The (100) surface of Ni5Ga2Ge [I4/mmm] was studied in an ML model of the study of adsorption in HSE06 (starting from r2SCAN's structures), where its DFT-HSE06 adsorption energy of atomic oxygen equals 0.3 eV.

Within ML-RPBE, the (112̄0) face of AlHgGd₃O₇ [P6₃, No. 173] is found to have a RPBE-calculated nitrogen adsorption energy ΔE_N* of 2.3 eV.

Within ML-r²SCAN, the (110) surface of Ga2IrCo6 [P42/mnm] is found to have a r2SCAN E_ad(H₂O) of -0.5 eV.

The (0001) face of LaOF [R3̄m, No. 166] was studied in an ML model of the study of adsorption in HSE06+D4 (starting from r2SCAN's structures), where its E_ads(F) from HSE06+D4 equals 1.7 eV.

The (112̄0) face of GaFe₄Sc₃ [R3̄m, No. 166] was studied in ML-r²SCAN, where its ΔE_H* (r2SCAN) equals -1.0 eV.

Within ML-RPBE, the (100) face of CdAu₄P₁₂ [P2₁/c, No. 14] is found to have a RPBE adsorption energy of OH of -0.2 eV.

Within an ML model of the study of adsorption in HSE06 (starting from r2SCAN's structures), the (011) face of Mn₂WB₂ [Cmmm, No. 65] is found to have a DFT-HSE06 adsorption energy of atomic sulfur of -2.4 eV.

The (100) surface of RhAlO3 [C2/m] was studied in an ML model of the study of adsorption in HSE06+D4 (starting from r2SCAN's structures), where its E_ads(F) from HSE06+D4 equals 1.2 eV.

The (011) face of La₃SbSe₂ [Immm, No. 71] was studied in ML-RPBE, where its RPBE-calculated carbon adsorption energy ΔE_C* equals 3.5 eV.

Within ML-r²SCAN, the (103) face of Cu₂ScAs₂ [I4/mmm, No. 139] is found to have a r2SCAN E_ad(OH) of -1.0 eV.

The (100) surface of W5Ir2B14 [Cmcm] was studied in ML-BEEF-vdW, on RPBE's structures, where its adsorption energy ΔE_H calculated with the BEEF-vdW functional equals -0.7 eV.

Within ML-r²SCAN, the (011̄1) face of Hf₂N [P3̄m1, No. 164] is found to have a ΔE_Cl* (r2SCAN) of -3.2 eV.

Within ML-RPBE, the (331) face of CdS [Fm3̄m, No. 225] is found to have a RPBE-calculated carbon adsorption energy ΔE_C* of 4.4 eV.

The (101) surface of MgGeP2 [P-4m2] was studied in ML-RPBE, where its RPBE-calculated hydrogen adsorption energy ΔE_H* equals -0.3 eV.

Within an ML model of the study of adsorption in HSE06 (starting from r2SCAN's structures), the (101) face of Bi₂TeS₂ [Pnma, No. 62] is found to have an adsorption energy E_ads of CO calculated with the HSE06 hybrid functional of 0.0 eV.

Within ML-RPBE, the (100) face of Ru₂Zr₈N₅ [P4/mmm, No. 123] is found to have a RPBE-calculated hydrogen adsorption energy ΔE_H* of -0.8 eV.